formula, space group, method, ΔH_f [eV atom⁻¹]
Ag2Be2SnS5, #9, ML-r2SCAN+rVV10, -0.64
CsBiOTe, #129, ML-HSE06 hybrid DFT, -0.95